cubic LiMgPtGe (space group F-43m)
functional: ML-DFT-r2SCAN
lowest volume plasmon energy E_p: 4.8 eV